Rough figures, taken from calculations and perturbed at random

Crystal	Space group	Case	Method	Remark	Result
GaN	-	vacancy-assisted diffusion of substitutional phosphorus on nitrogen sites, 1+ charge state	approximate r²SCAN	-	three-dimensional migration energy 3.96 eV
rhombohedral LaAlO3	R-3c	Mg_Al-Mg_Al complex	approximate HSE	the host may rearrange around Mg_Al–Mg_Al(0)	E_CBM - E(0/2-) 4.9 eV
cubic Y2O3	-	Va_Y-H_i complex	approximate HSE	the host may rearrange around v_Y–H_i(+2); the host may rearrange around v_Y–H_i(+1)	E_CBM - E(2+/+) 4.79 eV
diamond cubic Si	Fd-3m	Au on Si's site next to S on Si's site	approximate HSE	-	E(0/-) - E_VBM 0.94 eV
AlN	-	Ca_Al-S_N complex	approximate HSE	-	E(2+/+) - E_VBM 0.39 eV
bixbyite In2O3	Ia-3	F on O's site next to F on O's site	approximate HSE	-	binding energy (energy released on pairing) for Fermi level at the host's own trapped hole's level -0.15 eV
monoclinic Ga2O3	-	Ca_Ga-Li_Ga complex	approximate HSE	-	binding energy (energy released on pairing) for neutral pair from neutral constituents 2.02 eV
polar orthorhombic HfO2	Pca21	H_i diffusion, 1- charge state	approximate HSE	-	ΔEm ([1 0 0] direction) 1.05 eV
zinc-blende BN	F-43m	Sb_i diffusion, 3+ charge state	approximate r²SCAN	r2SCAN's barrier changed by -0.38 eV from the smaller supercell to the larger, so it may not be converged in the cell's size	three-dimensional migration energy 6.11 eV
theta-Al2O3	C2/m	Mg_Al-Va_Al complex	approximate HSE	Mg_Al–v_Al can rearrange into a lower defect	binding energy (energy released on pairing) for neutral pair from neutral constituents 0.27 eV
A-La2O3	-	Al_La-Sr_La complex	approximate HSE	the host may rearrange around Al_La–Sr_La(+1)	binding energy (energy released on pairing) for Al_La[+] + Sr_La[0] ⇌ (Al_La-Sr_La)[+] 0.94 eV
cubic Sc2O3	Ia-3	Mg_Sc-Va_Sc complex	approximate HSE	Mg_Sc–v_Sc(+1) can rearrange into a lower defect; the host may rearrange around Mg_Sc–v_Sc(+1)	E(+/0) - E_VBM 0.92 eV
HfZrO4	Pc	N_O-Va_O complex, ordered alloy	approximate HSE	a level of N_O–v_O may be missing	binding energy (energy released on pairing) for N_O[-] + Va_O[-] ⇌ (N_O-Va_O)[2-] 0.22 eV
2H-MoS2	-	C_S-Re_Mo complex	approximate HSE	the donor level of Re_Mo is probably too deep	binding energy (energy released on pairing) for p-type limit, EF = Ev -0.23 eV
β-Si3N4	P63/m	La_i diffusion, 3+ charge state	approximate r²SCAN	-	ΔEm ([0 0 1] direction) 0.21 eV
alpha-quartz GeO2	P3121	N on O's site next to P on Ge's site	approximate HSE	-	E(2+/+) - E_VBM 0.13 eV
rutile SnO2	P42/mnm	F on O's site next to N on O's site	approximate HSE	F_O–N_O(+6) can rearrange into a lower defect; F_O–N_O(+6) may not be converged; the host may rearrange around F_O–N_O(+6); N_O(+5) can rearrange into a lower defect; N_O(+5) may not be converged; the host may rearrange around N_O(+5)	binding energy (energy released on pairing) for p-type limit, EF = Ev -1 eV
zinc-blende ZnS	F-43m	Al_Zn-Al_Zn complex	approximate HSE	-	binding energy (energy released on pairing) for Al_Zn[+] + Al_Zn[+] ⇌ (Al_Zn-Al_Zn)[2+] -0.5 eV
GaSb	-	Mn_i diffusion, 1+ charge state, unpaired electrons: 4	approximate r²SCAN	-	three-dimensional migration energy 0.52 eV
Ti	P63/mmc	Ni migration by the vacancy mechanism, hcp, on Ti's site, paired with a vacancy of Ti	approximate r²SCAN	-	migration energy barrier Em parallel to the (0 0 1) plane 1.13 eV
InGaZnO4	P2/m	Mg on Zn's site next to a vacancy of In, an ordered alloy	approximate HSE	Mg_Zn–v_In(-2) can rearrange into a lower defect; Mg_Zn–v_In can rearrange into a lower defect	binding energy (energy released on pairing) for Mg_Zn[0] + Va_In[2-] ⇌ (Mg_Zn-Va_In)[2-] 0.01 eV
monoclinic ZrO2	P21/c	Sr_Zr-Va_O complex	approximate HSE	-	E(-/2-) - E_VBM 4.87 eV
4H-SiC	P63mc	Ga on Si's site next to S on C's site	approximate HSE	-	binding energy (energy released on pairing) for Ga_Si[-] + S_C[+] ⇌ (Ga_Si-S_C)[0] 0.74 eV
ZnO	-	vacancy-assisted diffusion of substitutional indium on zinc sites, 1- charge state	approximate r²SCAN	-	migration energy barrier Em parallel to the (0 0 1) plane 0.54 eV
anatase TiO2	I41/amd	Mo_i diffusion, 6+ charge state	approximate r²SCAN	-	three-dimensional migration energy 2.66 eV
zinc-blende BAs	F-43m	Co_i diffusion, neutral charge state, unpaired electrons: 1	approximate HSE	-	three-dimensional migration energy 1.49 eV
CuAu-type InGaAs2	-	Te_As-Te_As complex, ordered alloy	approximate HSE	-	binding energy (energy released on pairing) for n-type limit, EF = Ec -0.35 eV
alpha-quartz SiO2	P3221	As on Si's site next to Zr on Si's site	approximate HSE	the host may rearrange around As_Si–Zr_Si(-1)	binding energy (energy released on pairing) for As_Si[-] + Zr_Si[0] ⇌ (As_Si-Zr_Si)[-] 0.58 eV
C	Fd-3m	N on C's site next to interstitial C	approximate HSE	-	binding energy (energy released on pairing) for EF = Ev + Eg/2 4.82 eV